Estimates, from a fitted model

Each compound, then its ML-estimated work function [eV]
La₀.₃₁Ca₀.₆₉B₆ 2.60
NiMn₆O₁₃ 6.77
P₀.₉₉Se₀.₀₁ 4.44
Ta3As2Se5 4.92
Rb₂Ni₃O₄ 2.91
Fe₀.₇₅Cu₀.₂₅ (#225) 4.34
ZrVRh 3.90
Cu₁.₈O₀.₀₅Se₀.₉₅ 5.02
Zr3Cd3PdF20 5.81
Ge₂Ni₃ 4.85
La₀.₇₃Y₀.₂₇B₆ 3.06
Cs(CuSe)2 3.63
EuAl 2.81
V0.8Mn0.2 4.21
InGeSe 4.50
Ho₃Pt₇ 4.14
LuMn₆BGe₆ 4.52
Co₀.₂₂Fe₀.₈Ta₃S₆ 4.76
CeP6 4.18
PdMnO2 4.82
NbTe₃ 4.60
neodymium orthoantimonate (#13) 5.36
SnH₅C₂SBrN₆ 5.22
K₂PtO₄I₂N₄ 4.66
aluminum monosulfide 5.64
V2SiO4 4.42
Ga2Ag0.5Se2 4.64
Zr₂P₂Pd (#194) 4.11
Sn₀.₉₂Ge₀.₀₈As₂S₆ 5.22
Y₀.₈₅Er₀.₁₅B₅.₉ 4.90
La₀.₃Ca₀.₇B₆ 2.60
MnTl₄I₆ (#55) 4.53